Estimates, from a fitted model

Columns: ML-estimated Debye temperature θ_D [K]; ML-estimated bulk modulus B [GPa]
YAl5Rh = 508 101
AuBi2 = 140 72
Cs6ZnCl8 = 141 14.4
Fe0.54Co0.46As2 = 470 137
Ti2RhC = 482 198
RbRe2O6 = 333 158
CoCu13 = 346 145
PrMn0.02Ti0.98Fe11 = 375 122
TePb5 = 106 36.7
Pd3Cu2Se2 (R-3m, No. 166) = 216 107
H16Ta2SN8 = 320 24.5
CsCl0.7F0.3 (Fm-3m, No. 225) = 145 17.8
TbMgCl = 255 43.5
PrDy4Mn = 171 45.4
KCo1.95Fe0.05As2 = 253 48.8
IrFe2 = 349 199
Al2CdRh = 343 120
YbP2 (P21/m) = 313 80
NbTaTmMn = 243 125
Te2Pd0.8Au0.2 = 205 63
EuNiF4 = 328 76
PtCu2SnSe4 = 222 65
K5Ti2Te6 = 142 14.7
La2AlCo9 (P6/mmm, No. 191) = 293 111